Estimated by a model fitted to DFT

Formula	Space group	System	Functional	Result
zinc-blende ZnS	F-43m	Al on Zn's site next to interstitial Be	estimated HSE06 hybrid DFT	complex binding energy for (Al_Zn-Be_i)[+3] from Al_Zn[+1] + Be_i[+2] (positive means attraction) -0.97 eV
wurtzite beryllium monoxide	No. 186	F_O–Li_i complex	surrogate HSE06 hybrid DFT	complex binding energy for (F_O-Li_i)[0] from F_O[-1] + Li_i[+1] (positive means attraction) 2 eV
wurtzite AlN	P63mc	Cl on N's site next to Si on Al's site	estimated HSE06 hybrid DFT	complex binding energy for n-type limit, EF = Ec (positive means attraction) 1.58 eV
β-gallium sesquioxide	No. 12	I_O–Ga_i complex	ML-predicted HSE06 hybrid DFT	complex binding energy for neutral defects (positive means attraction) -0.22 eV
magnesium monoxide	-	As_Mg–Cu_i complex	ML-estimated HSE06 hybrid DFT	complex binding energy for p-type limit, EF = Ev (positive means attraction) -3.37 eV
gallium mononitride	-	V_N–V_N complex	estimated HSE06 hybrid DFT	complex binding energy for neutral defects (positive means attraction) 1.07 eV
sapphire (aluminum(III) oxide)	-	Cu_Al–Sn_Al complex	ML-HSE06 hybrid DFT	complex binding energy for (Cu_Al-Sn_Al)[+2] from Cu_Al[+1] + Sn_Al[+1] (positive means attraction) -0.18 eV
germanium	-	Li_i–Ni_i complex	ML-estimated HSE06 hybrid DFT	complex binding energy for n-type limit, EF = Ec (positive means attraction) 0.11 eV
CuAu-I ordered InGaAs2	P-4m2	Ta on In's site next to interstitial In, an ordered alloy	estimated HSE06 hybrid DFT	complex binding energy for (Ta_In-In_i)[+3] from Ta_In[+2] + In_i[+1] (positive means attraction) 0.23 eV
4H-carborundum	No. 186	K_Si–S_C complex	estimated HSE06 hybrid DFT	complex binding energy for (K_Si-S_C)[-1] from K_Si[-3] + S_C[+2] (positive means attraction) 3.32 eV
alpha-quartz germanium(IV) oxide	-	C_Ge–Cl_i complex	ML-predicted HSE06 hybrid DFT	complex binding energy for (C_Ge-Cl_i)[0] from C_Ge[0] + Cl_i[0] (positive means attraction) 1.41 eV
bixbyite In2O3	Ia-3	W on In's site next to interstitial N	surrogate HSE06 hybrid DFT	complex binding energy for Fermi level at the host's own trapped hole's level (positive means attraction) -2.34 eV
HfZrO4	Pc	Cd on Zr's site next to Ga on Zr's site, an ordered alloy	ML-estimated HSE06 hybrid DFT	complex binding energy for Fermi level at the host's own trapped hole's level (positive means attraction) 0.74 eV
ferroelectric orthorhombic hafnium(IV) oxide	-	Zr_Hf–Cu_i complex	ML-predicted HSE06 hybrid DFT	complex binding energy for (Zr_Hf-Cu_i)[+2] from Zr_Hf[0] + Cu_i[+2] (positive means attraction) 0.03 eV
monoclinic zirconium(IV) oxide	No. 14	Na_Zr–V_Zr complex	surrogate HSE06 hybrid DFT	complex binding energy for EF = Ev + Eg/2 (positive means attraction) -1.08 eV
gallium(III) antimonide	-	N_Sb–C_i complex	estimated HSE06 hybrid DFT	complex binding energy for neutral defects (positive means attraction) 1.34 eV